Approximate values from a learned model (not first-principles results):

GaCdSbSe [Pca2_1, orthorhombic] by ML-HSE → estimated energy gap 1.17 eV
SnTi3Ca4Si4O20 [P-1, triclinic] by ML-HSE → estimated energy gap 4.77 eV
InPb2P3O12 [R-3c, rhombohedral] by ML-HSE → estimated energy gap 4.50 eV
hexagonal gadolinium trihydride [P-3c1, trigonal] by ML-HSE → estimated energy gap 0.46 eV